Estimates from a network trained on simulations for known or invented materials:

At the ML-r2SCAN level, crystalline SnC on amorphous Al2O3 (remark: a learned potential made the glass; this method failed a lab check) shows an effective work function of 4.2 eV.